Machine-learning estimates, not calculations

## YNi<sub>2</sub> (111) (Fd-3m)/Na<sub>2</sub>Te (111) (Fm-3m) interface
ML-predicted r²SCAN+rVV10 results
remark: this method failed a lab check: work of separation
work of separation: 1.25 J/m²

## Sb<sub>2</sub>Te (0001) (P-3m1)/TaGe<sub>2</sub> (10-11) (P6<sub>2</sub>22) interface
ML-predicted r²SCAN+rVV10 results
work of separation: 0.93 J/m²

## Ag<sub>3</sub>Sn (100) (Pmmn)/YAg (100) (Pm-3m) interface
ML-predicted r²SCAN+rVV10 results
work of separation: 2.38 J/m²

## BaZrO<sub>3</sub> (100) (Pm-3m)/PbF<sub>2</sub> (111) (Fm-3m) interface
ML-predicted r²SCAN+rVV10 results
work of separation: 1.06 J/m²

## Immm K2PtS2(011) on F-43m GaAs(100)
ML-predicted r²SCAN+rVV10 results
work of separation: 0.66 J/m²

## PbS (100) (Fm-3m)/AlSb (100) (F-43m) interface
ML-predicted r²SCAN+rVV10 results
work of separation: 0.83 J/m²

## Ru (0001)/SnO (001)
ML-predicted r²SCAN+rVV10 results
remark: this method failed a lab check: a work of adhesion's change between two substrates
work of separation: 1.85 J/m²

## Pt (110) (Fm-3m)/NbN (10-11) (P-6m2) interface
ML-predicted r²SCAN+rVV10 results
work of separation: 4.82 J/m²

## Mo<sub>2</sub>GaC (10-12) (P6<sub>3</sub>/mmc)/BAsO<sub>4</sub> (100) (I-4) interface
ML-predicted r²SCAN+rVV10 results
remark: this method failed a lab check: work of separation
work of separation: 1.3 J/m²

## ZrIr<sub>3</sub> (111) (Pm-3m)/Sb (0001) (R-3m) interface
ML-predicted r²SCAN+rVV10 results
work of separation: 2.19 J/m²

## HfSiS (001) (P4/nmm)/NiMnSb (111) (F-43m) interface
ML-predicted r²SCAN+rVV10 results
work of separation: 1.34 J/m²

## Ir (001)/NbO (110)
ML-predicted r²SCAN+rVV10 results
remark: this method has passed no lab check, and failed one on pairs that react
work of separation: 4.2 J/m²

## AlNbO<sub>4</sub> (110) (C2/m)/LaAlO<sub>3</sub> (11-20) (R-3c) interface
ML-predicted r²SCAN+rVV10 results
work of separation: 1.92 J/m²

## Ag (111)/YTaO<sub>4</sub> (−111)
ML-predicted r²SCAN+rVV10 results
remark: this method failed a lab check: a work of adhesion's change between two substrates
work of separation: 0.6 J/m²

## TiAl<sub>3</sub> (001) (I4/mmm)/TaBO<sub>4</sub> (110) (I4<sub>1</sub>/amd) interface
ML-predicted r²SCAN+rVV10 results
remark: this method failed a lab check: work of separation
work of separation: 1.99 J/m²

## Pm-3m Na3OCl(100) on P42/mcm AgTaF6(001)
ML-predicted r²SCAN+rVV10 results
work of separation: 1.08 J/m²

## ZrN (100) (Fm-3m)/ZrSiS (001) (P4/nmm) interface
ML-predicted r²SCAN+rVV10 results
work of separation: 1.43 J/m²

## Cmcm NiB(010) on Pnma Ir3Si4(100)
ML-predicted r²SCAN+rVV10 results
work of separation: 2.86 J/m²

## TiSi (001) (Pnma)/BaGeF<sub>6</sub> (11-20) (R-3m) interface
ML-predicted r²SCAN+rVV10 results
remark: this method failed a lab check: work of separation
work of separation: 0.63 J/m²

## Fd-3m LaNi2(111) on Im-3m Ta(111)
ML-predicted r²SCAN+rVV10 results
work of separation: 3.42 J/m²

## Pt (111)/YF<sub>3</sub> (111)
ML-predicted r²SCAN+rVV10 results
remark: this method failed a lab check: a work of adhesion's change between two substrates
work of separation: 0.59 J/m²

## Ta<sub>6</sub>S (100) (C2/c)/Sr<sub>2</sub>B<sub>2</sub>O<sub>5</sub> (101) (P2<sub>1</sub>/c) interface
ML-predicted r²SCAN+rVV10 results
remark: this method failed a lab check: work of separation
work of separation: 1.19 J/m²

## HoRh (110) (Pm-3m)/NbN (10-11) (P-6m2) interface
ML-predicted r²SCAN+rVV10 results
work of separation: 3.31 J/m²

## NbSi<sub>2</sub> (0001) (P6<sub>2</sub>22)/SrZrO<sub>3</sub> (010) (Pnma) interface
ML-predicted r²SCAN+rVV10 results
remark: this method failed a lab check: work of separation
work of separation: 1.73 J/m²

## Sr<sub>3</sub>P<sub>4</sub> (100) (Fdd2)/KZnF<sub>3</sub> (100) (Pm-3m) interface
ML-predicted r²SCAN+rVV10 results
work of separation: 1.1 J/m²

## MgO (100) (Fm-3m)/Cu<sub>3</sub>TaTe<sub>4</sub> (100) (P-43m) interface
ML-predicted r²SCAN+rVV10 results
work of separation: 0.61 J/m²

## YMg (111) (Pm-3m)/GaGeTe (0001) (R-3m) interface
ML-predicted r²SCAN+rVV10 results
remark: this method failed a lab check: work of separation
work of separation: 1.54 J/m²

## Ca₂Si(001) [Pnma] grown on BaSnF₆(011̄2) [R3̄]
ML-predicted r²SCAN+rVV10 results
work of separation: 1.31 J/m²

## Bi<sub>3</sub>Se<sub>4</sub> (0001) (R-3m)/TaSb<sub>2</sub> (20-1) (C2/m) interface
ML-predicted r²SCAN+rVV10 results
work of separation: 0.31 J/m²

## TbNiSb (100) (F-43m)/Hg<sub>3</sub>S<sub>2</sub>Cl<sub>2</sub> (100) (I2<sub>1</sub>3) interface
ML-predicted r²SCAN+rVV10 results
work of separation: 1.69 J/m²

## P6/mmm NbB2(10-11) on I41/a CaZnF4(112)
ML-predicted r²SCAN+rVV10 results
remark: this method failed a lab check: work of separation
work of separation: 0.99 J/m²

## I41/amd BaCu2O2(100) on P63/mmc K3P(10-10)
ML-predicted r²SCAN+rVV10 results
work of separation: 0.85 J/m²